Properties predicted by machine learning (not calculations):

With ML-r2SCAN+rVV10, we obtain for non-crystalline B0.43Si0.38Ta0.19O1.367N0.342 (remark: a learned potential made the glass) a volumetric mass density of 3.57 g/cm3. With ML-r2SCAN+rVV10, we obtain for amorphous Ga48Sn36In16 oxide (remark: a learned potential made the glass) a volumetric mass density of 6.12 g/cm3.